Estimated by a model fitted to DFT

crystal; theory; remark; W_sep [J/m2]
Cmc21 Ag2GeS3(100) on P21/c NdPO4(001); ML-estimated r²SCAN+rVV10; -; 0.38
TaNi2(110) [I4/mmm]/WB(001) [I4_1/amd] interface; ML-estimated r²SCAN+rVV10; -; 5.33
P6/mmm ScB2(11-20) on Pm-3m Ni3Ge(100); ML-estimated r²SCAN+rVV10; -; 5.43
Y5Ge3(10-10) [P6_3/mcm]/TbZn(110) [Pm-3m] interface; ML-estimated r²SCAN+rVV10; -; 2.33
Pm-3m TbMg(100) on P2/c InTaO4(110); ML-estimated r²SCAN+rVV10; this method failed a lab check: work of separation; 3.22
LaRh2(111) [Fd-3m]/Tc(0001) [P6_3/mmc] interface; ML-estimated r²SCAN+rVV10; -; 3.26
Mo2B(211) [I4/mcm]/TiSi2(010) [Fddd] interface; ML-estimated r²SCAN+rVV10; -; 4.09
Ni(111) on Al-ended LiAlO2(101) (γ-LiAlO2 structure); ML-estimated r²SCAN+rVV10; this method failed a lab check: a work of adhesion's change between two substrates; 1.58
P-6m2 WC(11-20) on Fm-3m Pt(100); ML-estimated r²SCAN+rVV10; -; 5.72
V2C(110) [Pbcn]/Ni3S2(21-31) [R32] interface; ML-estimated r²SCAN+rVV10; -; 4.13
BaSiO3(001) [P2_12_12_1]/GeTe(110) [Fm-3m] interface; ML-estimated r²SCAN+rVV10; -; 0.44
Be(0001) on NiSi2(111) (fluorite structure); ML-estimated r²SCAN+rVV10; this method has passed no lab check, and failed one on pairs that react; 2.1
ZnF2(100) [P4_2/mnm]/Ag2SiS3(001) [P2_1/c] interface; ML-estimated r²SCAN+rVV10; -; 0.42
Cu(110) [Fm-3m]/TaP(001) [I4_1md] interface; ML-estimated r²SCAN+rVV10; -; 4.02
P63/mmc CuScO2(11-20) on Fd-3m Si(110); ML-estimated r²SCAN+rVV10; -; 1.92
ScNbO4(110) [P2/c]/Ca2Nb2O7(110) [Fd-3m] interface; ML-estimated r²SCAN+rVV10; -; 1.13
Y2C3(100) [I-43d]/HoS(100) [Fm-3m] interface; ML-estimated r²SCAN+rVV10; -; 1.31
NdHg(110) [Pm-3m]/Tl2PtCl6(110) [Fm-3m] interface; ML-estimated r²SCAN+rVV10; this method failed a lab check: work of separation; 1.92
Fm-3m ScSb(100) on R-3m RbErS2(0001); ML-estimated r²SCAN+rVV10; this method failed a lab check: work of separation; 0.24
ThS2(100) [Pnma]/Ge(110) [Fd-3m] interface; ML-estimated r²SCAN+rVV10; -; 1.01
RbI(100) [Fm-3m]/HfZrO4(001) [P2_1] [ferroelectric hafnia (100)] interface; ML-estimated r²SCAN+rVV10; -; 0.46
Pbam Y4C5(100) on P-3m1 CaMg2N2(0001); ML-estimated r²SCAN+rVV10; this method failed a lab check: work of separation; 1.04
Fm-3m NaBr(100) on Fm-3m CdO(100); ML-estimated r²SCAN+rVV10; -; 0.39
Ag2F(01-11) [P-3m1]/TiAlN2(001) [P4/mmm] [rock salt (100)] interface; ML-estimated r²SCAN+rVV10; -; 2.45
I-4 ZnGa2Te4(100) on R-3m CuCrO2(01-12); ML-estimated r²SCAN+rVV10; -; 0.56
ZrN(100) [Fm-3m]/CaMg2Bi2(10-11) [P-3m1] interface; ML-estimated r²SCAN+rVV10; this method failed a lab check: work of separation; 0.85
BaMoO3(100) [Pm-3m]/Mo2GaC(0001) [P6_3/mmc] interface; ML-estimated r²SCAN+rVV10; -; 3.25
Cmce LaOS(110) on Fm-3m Xe(100); ML-estimated r²SCAN+rVV10; -; 0.17
Fd-3m Ge(110) on Pnma SrIn2O4(100); ML-estimated r²SCAN+rVV10; -; 1.8
Re(0001) on top of rutile-structured TiO2(100); ML-estimated r²SCAN+rVV10; this method failed a lab check: a work of adhesion's change between two substrates; 1.37
Co(100) [Fm-3m]/ZrTe3(001) [P2_1/m] interface; ML-estimated r²SCAN+rVV10; -; 1.46
Tc(0001) [P6_3/mmc]/ZrGe2(001) [Cmcm] interface; ML-estimated r²SCAN+rVV10; -; 3.34